Machine-learning estimates, not calculations

We ran surrogate r2SCAN+rVV10 on rhombohedral AgScO2(0001) grown on orthorhombic BaZnOS(010) and found that its ideal work of separation is 0.8 J/m².
When P-421c Pd4S(110) on I-42m Zr3GeO8(101) is calculated with surrogate r2SCAN+rVV10 (remark: this method failed a lab check: work of separation), the ideal work of separation is 1.6 J/m².
When cubic LaNi2(100) grown on H-phase Ti2AlN(0001) is calculated with surrogate r2SCAN+rVV10, the ideal work of separation is 3.7 J/m².
We ran surrogate r2SCAN+rVV10 on P63/mmc Ta2AlC(0001) on Im-3m Cr(111) and found that its ideal work of separation is 4 J/m².